Q: What does ML-r2SCAN give for Ru₂UNb in P4/mmm, no. 123?
A: The daylight through a 10 nm film is 13.4 %.

Task: estimate the ML-r2SCAN result for Au₃Sc₃SiAs₂ in Cm, no. 8.
Answer: daylight through a 10 nm film 21.1 %

Q: What does ML-r2SCAN give for Li₃Mg₁₄Al₂Sb₁₄Au₂₁ in P3̄, no. 147?
A: The daylight through a 10 nm film is 22.7 %.

Task: estimate the ML-r2SCAN result for InRh₅Ag₄ in P1̄, no. 2.
Answer: daylight through a 10 nm film 22.3 %